Crystal, Symmetry, Case, Theory, Remark, Result
Co-terminated FeSi-structured CoSi(111)/Al3Sc(111) interface, -, -, ML-r2SCAN+rVV10, this method failed a lab check, work of separation 2.9 J/m²
Si0.74Sc0.26O0.994N0.584 glass, -, -, an ML model of a learned potential, -, density 2.9 g/cm³
YPd4In8, "I4/mmm, no. 139", "migration of the indium interstitial, path: the easiest", ML-r2SCAN on a learned potential's paths, -, migration barrier 0.4 eV
Sc5Ni2Te, I4/mcm, "Ni and Te on each other's sites, charge: 0", ML-r2SCAN, -, energy to exchange two nearby atoms 1.4 eV
"In0.25Al0.6875Ga0.0625As/Ge heterojunction, strained to Si (110)", -, -, ML-HSE06 + SOC, this method failed a lab check, hole barrier from the first layer into the second -0.9 eV
Pb2NbO2(SeO3)2Cl, #4, "neodymium replacing lead, in the growth that favours it most", ML-r2SCAN with HSE06 band edges, further charges may be stable, formation energy with Fermi level in mid gap 0.2 eV
C8H12N2O3, "P-1, no. 2", -, ML-r2SCAN+rVV10, -, energy of formation -0.3 eV per atom
Lu2Sn2O7(110)/trigonal La2O3(0001), -, -, ML-r2SCAN+rVV10 with HSE06 band edges, -, valence offset (film less substrate) -0.7 eV